Neural-network predictions for known or invented materials.

formula; space group; method; remark; result
TlSnF3; P1; ML-DD-r2SCANH with spin-orbit coupling; -; excess of the least direct gap over the band gap by DD-r2SCANH 0.211 eV
silicon hafnium yttrium oxide glass (Si0.66Hf0.19Y0.15O1.925); -; ML-r2SCAN+rVV10; a learned potential made the glass; mean coordination of the cations 4.69
BaMgCrF7; P2_1/c; ML-HSE06 hybrid DFT; -; estimated least direct gap 5.92 eV
ScCoSi; P4/nmm; ML-r2SCAN meta-GGA; -; mean field temperature 201 K